Output of a DFT surrogate for known or invented materials (not calculations):

crystal; symmetry; case; method; remark; result
Hg3S2Cl2; I213; -; ML-r2SCAN+rVV10; -; ΔH_f -0.60 eV per atom
amorphous Si0.4La0.39Y0.16Ti0.05O1.031N0.463; -; -; an ML model of a learned potential; -; density 4.84 g/cm³
AgZn4S4Cl; P213; (110) surface, from the bulk band edges; ML-r2SCAN+rVV10; -; VBM depth below vacuum 6.38 eV
Pd6C; C2/m; (001) surface; ML-DFT-r2SCAN; -; workfunction 4.94 eV
WNb2PbO10; P21/m; -; ML-rev-vdW-DF2; -; ΔH_f -2.19 eV per atom
InCsGe; P4/nmm; -; ML-DFT-r2SCAN; -; compression modulus 17.5 GPa
Ca2PI(0001)/GaAs(110) junction; -; -; ML-r2SCAN+rVV10; this method failed a lab check; work of separation 0.17 J m-2
amorphous Ga0.7Ti0.3O1.65 on 4H-SiC; -; -; ML-r2SCAN with hybrid band edges; "a learned potential made the glass; this method failed a lab check"; electron injection barrier -0.07 eV